C$_{24}$H$_{38}$N$_8$O$_8$ (space group Pmn2$_1$) by ML-r²SCAN+rVV10 → mean electron effective mass 11.7 m_e
As1 F6 O1 P1 (space group Pa-3) by ML-r²SCAN+rVV10 → estimated band gap 5.41 eV
orthorhombic ScSi(111)/trigonal HfSe$_2$(0001) contact by ML-r²SCAN+rVV10 with HSE06 band edges (remark: this method failed a lab check) → electron barrier 0.15 eV
amorphous Pb$_{0.58}$Y$_{0.23}$Ba$_{0.19}$O$_{1.115}$ by ML-r²SCAN+rVV10 (remark: a learned potential made the glass) → Young's modulus 38.1 GPa
Fe1 Ge3 V4 (space group I4/mcm), (110) face by ML-r2SCAN → adsorption energy of Cl by r2SCAN -1.79 eV
half-Heusler HoAuSn(100) on trigonal MgO$_2$H$_2$(0001), lattice match 2 by ML-r²SCAN+rVV10 with HSE06 band edges (remark: 4f levels left out) → valence offset (film less substrate) 3.87 eV
As1 La4 S2 Sn1 (space group P2/m) by ML-r²SCAN+rVV10 → formation energy -1.90 eV/atom
rock-salt NaI(100)/orthorhombic BaAu$_2$P$_4$(011) junction by ML-r²SCAN+rVV10 (remark: this method failed a lab check) → work of separation 0.35 J/m²
Ca1 O16 Si4 V7 (space group Pm) by ML-r²SCAN, quasi-harmonic to first order → mean linear thermal expansion at 300 K by r2SCAN 6.1 10⁻⁶/K
Mn$_3$Ni/a-HfO$_2$ by ML-r2SCAN (remark: a learned potential made the glass; this method failed a lab check) → effective work function 4.14 eV
hexagonal Ti$_5$Si$_3$(10-10)/X$_1$-La$_2$SiO$_5$(100) contact by ML-r²SCAN+rVV10 with HSE06 band edges (remark: this method failed a lab check) → electron barrier 1.28 eV
amorphous Ni$_{0.42}$Te$_{0.3}$S$_{0.28}$ by ML-r²SCAN+rVV10 (remark: a learned potential made the glass) → formation energy -0.16 eV/atom
Bi9 Ni8 Sr2 Zr6 (space group I4/mmm) by ML-r2SCAN → bulk modulus 69 GPa
Ge1 Ni2 Pt1 (space group Fm-3m), (110) face by an ML model of the study of adsorption in HSE06 (starting from r²SCAN's structures) → adsorption energy of N by HSE06 0.45 eV
film of AuAl$_2$ on SiGe(110) by ML-r2SCAN → interface energy 1.02 J/m²
Rh$_3$W/a-HfO$_2$ by ML-r2SCAN (remark: a learned potential made the glass) → unrelaxed work of separation 1.81 J/m²
amorphous Al56Si19Zr16Sr9 oxide by ML-r²SCAN+rVV10 (remark: a learned potential made the glass) → density 3.49 g/cm³
interface between Tl(0001) and Si$_3$N$_4$(0001) (β-silicon nitride type) by ML-r²SCAN+rVV10 with HSE06 band edges → electron barrier 3.62 eV
Cu3 Ni4 O7 (space group P1) by ML-r²SCAN+U → estimated band gap 1.11 eV
Ba2Li9CrP3Se16 (space group C2) by ML-r²SCAN+rVV10 (remark: without LO-TO splitting) → highest zone-center phonon frequency 472 cm-1
Au1 Cu1 In1 (space group P-62m), Cu/In site exchange, charge: 0 by ML-r2SCAN → energy to exchange two nearby atoms 0.56 eV
Mo1 N6 Zr3 (space group P4$_2$/nnm), (110) face by ML-r2SCAN → surface energy 0.95 J/m2
1L-h-BN supported on Ru(10-11) by ML-r²SCAN+rVV10 with HSE06 band edges (remark: this method failed a lab check) → electron barrier 2.41 eV
LaFeIr2 (space group P4/mmm) by ML-r2SCAN → mean linear thermal expansion at 300 K 10.7 ppm/K